Properties predicted by machine learning (not first-principles results):

compound & space group & case & method & remark & result \\
\hline
Au$_{3}$BiRb$_{2}$Sr$_{2}$ & Fm-3m & - & ML-r²SCAN+rVV10 & - & incompressibility 29 GPa \\
Co(0001) on C-ended Ti3AlC(111) (antiperovskite structure) & - & - & ML-r²SCAN+rVV10 & this method failed a lab check & ideal work of separation 4.6 J/m2 \\
Cl$_{5}$Fr(40-1) & C2/m & - & ML-r²SCAN+rVV10 & - & surface formation energy 0.2 J/m2 \\
Pb2TmSbO6 & R-3 & Zr on Tm's site & ML-HSE06 hybrid DFT & further charges may be stable; 4f levels left out & trap level E$_{t}$ − E$_{v}$ (+1/0) 3.6 eV \\
KMg4Sb2As & P4/mmm & - & ML-HSE06 hybrid DFT & - & estimated E$_{g}$ 1.4 eV \\
amorphous Se$_{0.56}$Te$_{0.32}$Ga$_{0.12}$ & - & - & ML-r²SCAN+D3 & a learned potential made the glass & estimated electronic gap not counting tail states 1.1 eV \\
Fm-3m Al (111) on top of I4/mmm Ba$_{2}$SnO$_{4}$ (001), coincidence cell 2 & - & - & ML-r²SCAN+rVV10 with HSE06 band edges & this method failed a lab check & electron Schottky barrier 0.6 eV \\
HgS$_{2}$Tb$_{4}$(0001) & P-6m2 & - & ML-r²SCAN+rVV10 & - & surface formation energy 1.2 J/m2 \\
InO$_{4}$Ta & P2/c & Ti on the Ta site (Ti$_\text{Ta}$) & ML-HSE06 hybrid DFT & further charges may be stable & trap level E$_{t}$ − E$_{v}$ (0/-1) 1.1 eV \\
Ta3Ir12Ge2 & P21/m & (011) surface & an ML model of the study of adsorption in HSE06 (starting from r²SCAN's structures) & - & E$_{ads}$ of OH (HSE06) -0.8 eV \\
I41md NbP(101) on Fd-3m Si(111) & - & - & ML-r²SCAN+rVV10 with HSE06 band edges & this method failed a lab check & electron Schottky barrier 0.4 eV \\
Cs2HgSnSe4 & F-43m & neutral Se vacancy, Se-rich & ML-r²SCAN+rVV10 & - & ΔE$_{f}$ 1.4 eV \\
Si (100) contacted by WIr, with segregated As & - & - & ML-r²SCAN with HSE06 band edges & this method failed a lab check & electron Schottky barrier 0.5 eV \\
GeHfO$_{7}$Rh$_{2}$ & C222 & - & ML-r²SCAN+rVV10 & - & formation enthalpy -1.9 eV/atom \\
CdI$_{2}$ & P2$_{1}$/m & 300 K & ML-r²SCAN+rVV10 & - & isotopically pure lattice thermal conductivity 0.6 W/m·K \\
Pm-3m NiAl(110) on P63/mcm Nb5N6(0001) & - & - & ML-r²SCAN+rVV10 & this method failed a lab check & ideal work of separation 2.2 J/m2 \\
Mg$_{2}$O$_{4}$S$_{2}$ & P2$_{1}$2$_{1}$2$_{1}$ & - & ML-r2SCAN meta-GGA & - & ε$_{s}$ 7 \\
CsI$_{8}$In$_{2}$Li & P-3 & - & ML-r²SCAN and r²SCAN+rVV10 & - & ε$_{s}$ 7 \\
amorphous S$_{0.71}$Si$_{0.29}$ & - & - & an ML model of a learned potential & - & ρ$_{mass}$ 1.8 g/cm^3 \\
PdSn$_{4}$ & I4/m & - & ML-r2SCAN meta-GGA & - & shear modulus 15 GPa \\
amorphous Sn$_{0.46}$Zn$_{0.38}$Zr$_{0.16}$O$_{1.62}$ & - & - & ML-r2SCAN meta-GGA & a learned potential made the glass & dielectric constant κ (static) 16 \\
amorphous Li$_{0.55}$Si$_{0.45}$O$_{1.18}$ & - & - & ML-r²SCAN with HSE06's shift & a learned potential made the glass; this method failed a lab check & estimated optical band gap (Tauc) 6.3 eV \\
monolayer α-In2Se3 (octahedral In down) on Pd(100) & - & - & ML-r²SCAN+rVV10 with HSE06 band edges & this method failed a lab check & electron Schottky barrier -0.2 eV \\
Ge$_{2}$In$_{2}$S$_{3}$ & P222$_{1}$ & - & ML-r²SCAN+rVV10 & - & formation enthalpy -0.4 eV/atom \\